Machine-learning estimates, not calculations

formula  method  remark  work of separation [J m⁻²]
P63/mmc AuSn(10-10) on I41/amd YSi2(001)  ML-r2SCAN+rVV10  -  1.3
Im-3m Fe(110) on P-4m2 InGaAs2(100) [zincblende (110)]  ML-r2SCAN+rVV10  this method failed a lab check: work of separation  2.4
hexagonal Li$_{3}$P (0001)/hexagonal GaS (0001) interface  ML-r2SCAN+rVV10  -  0.4
R-3 ZnPtF6(01-12) on Fm-3m MnS(100)  ML-r2SCAN+rVV10  -  0.8